Approximate values from a learned model for real and hypothetical materials.

Calculations on Te on Se's site in CuAlP2Se6 (R3) with ML-r2SCAN+rVV10 with HSE06 band edges (remark: further charges may be stable) yield a charge-state transition level (0/-) referenced to the VBM of 2.08 eV.
Calculations on titanium-site aluminum in orthorhombic TiNaKF$_{6}$ (Pnma) with ML-r2SCAN with HSE06 band edges (remark: further charges may be stable) yield a charge-state transition level (0/-) referenced to the VBM of 3.24 eV.